Machine-learning estimates, not calculations

| Compound | Case | Theory | Binding energy (positive if they attract) (Fermi level at the valence band's top) [eV] |
|---|---|---|---|
| germanium | Na–Si complex (Na<sub>i</sub>–Si<sub>Ge</sub>) | ML-estimated DFT-HSE06 | -0.01 |
| corundum (aluminium oxide) | Sn–F complex (SnAl–FO) | ML-predicted DFT-HSE06 | -0.59 |